Estimates for ideal, clean interfaces

film of GaP(100) on BiI3(0001); estimated r²SCAN+rVV10; work of separation 0.33 J/m^2